amorphous 58.7Al2O3·33.7La2O3·7.7ZrO2 by ML-r2SCAN meta-GGA (remark: a learned potential made the glass) -> static dielectric constant ε_0 15
β-In0.25Ga1.75O3–β-Al0.25In0.5Ga1.25O3 heterointerface grown on β-Ga2O3(001) by an ML model of a dielectric-dependent hybrid + spin-orbit coupling (remark: this method failed a lab check) -> conduction band offset (β-Al0.25In0.5Ga1.25O3 relative to β-In0.25Ga1.75O3) 0.0 eV
hexagonal AlN(11-20)/hexagonal MoTe2(0001) interface by ML-r2SCAN+rVV10 (remark: this method failed a lab check) -> work of separation 0.4 J/m2
Ge–AlP heterointerface grown on Ge(110) by ML-HSE06 + spin-orbit coupling (remark: this method failed a lab check) -> conduction band offset (AlP relative to Ge) -0.3 eV
monolayer phosphorene on RuO2(110) by ML-r2SCAN+rVV10 with HSE06 band edges (remark: this method failed a lab check) -> n-type Schottky barrier height 0.4 eV
orthorhombic Zn2SnO4(001) [spinel (100)] with a tetragonal Mo3B2(100) overlayer by ML-r2SCAN+rVV10 with HSE06 band edges (remark: this method failed a lab check) -> n-type Schottky barrier height 0.1 eV
Cd3CaS4 [I-42m], (102) surface by ML-r2SCAN+rVV10 -> ionization energy 6.1 eV
orthorhombic magnesium silicon nitride (MgSiN2) [Pca21] by ML-r2SCAN meta-GGA -> static ε_r 9
LaScO3–Ba0.5Sr0.5HfO3 heterointerface grown on NdGaO3(001) by an ML model of a dielectric-dependent hybrid + spin-orbit coupling (remark: this method failed a lab check) -> valence band offset (LaScO3 relative to Ba0.5Sr0.5HfO3) 0.5 eV
orthorhombic W2Sr [Imma], V_W migration, path: the easiest by ML-r2SCAN on a learned potential's paths -> migration energy ΔE_m 1.8 eV
orthorhombic CaSr12Ba5 [Immm] by ML-r2SCAN meta-GGA -> modulus of elasticity in shear 6 GPa
monoclinic Mg2K2SeS2 [C2/m] by ML-r2SCAN+rVV10 -> modulus of elasticity in shear 14 GPa
tetragonal ScVO4(101) with a hexagonal PtSn(10-11) overlayer by ML-r2SCAN+rVV10 with HSE06 band edges (remark: this method failed a lab check) -> n-type Schottky barrier height 0.6 eV
FeRuSi2 [P21], (100) surface by ML-GGA-PBEsol -> specific surface energy 2.3 J/m2
triclinic MgSr3Ba2As14 [P-1], temperature: 300 by ML-r2SCAN+rVV10 -> Tr(κ_L)/3 of the isotopically pure material at 300 K (BTE, r2SCAN functional) 0.8 W m-1 K-1
triclinic C10H16N10OS2 [P-1] by ML-HSE06 hybrid DFT -> predicted bandgap 3.9 eV
HgZnSiS4 [I-4], Hg and Zn on each other's sites, charge: 0 by ML-r2SCAN meta-GGA -> formation energy of a close antisite pair 0.2 eV
a-Si0.94Mg0.06O1.459N0.32 by ML-r2SCAN+rVV10 (remark: a learned potential made the glass) -> density ρ 2.4 g/cm^3
monoclinic AsHSO2 [P21/c] by ML-r2SCAN+rVV10 -> electron band mass 1.3 m0
a-Ge35Si7Te58 by ML-r2SCAN+D3 (remark: a learned potential made the glass) -> predicted E_gap (excl. tail states) 1.0 eV
triclinic Pm5Mn2SbO12(1 0 -2) surface [P-1] by ML-r2SCAN+U -> specific surface energy 1.1 J/m2
monoclinic PuPbCs2S4 [P2/m] by ML-HSE06 hybrid DFT -> predicted bandgap 1.1 eV
amorphous In11Ge11Te78 by ML-r2SCAN+rVV10 (remark: a learned potential made the glass) -> Young's modulus 21 GPa
K0.5Ag0.5NbO3–PbTiO3 heterointerface grown on LaScO3(001) by an ML model of a dielectric-dependent hybrid + spin-orbit coupling (remark: this method failed a lab check) -> valence band offset (K0.5Ag0.5NbO3 relative to PbTiO3) -0.7 eV